ML estimates for real and hypothetical materials (not first-principles results)

Calculations on the Pb(001)/Zr-terminated orthorhombic perovskite-structured CaZrO3(010) interface with ML-r2SCAN+rVV10 (remark: this method failed a lab check) yield a W_sep of 0.53 J m-2.